Predictions of a model fitted to DFT for materials that may not exist (not simulated directly):

AgZnAuSiS4 in I-4 | ML-r2SCAN+rVV10 and r2SCAN | e⁻ polaron binding energy 18 meV